Rough figures, taken from calculations and perturbed at random

monoclinic HfO2, substitutional aluminum on the hafnium sublattice next to lanthanum substituting for hafnium by approximate HSE06 (remark: the host may rearrange around Al_Hf–La_Hf(+1); a lower state of Al_Hf–La_Hf(+1) may be missing; the host may rearrange around Al_Hf–La_Hf(0)) → transition level for +1/0 relative to the VBM 0.1 eV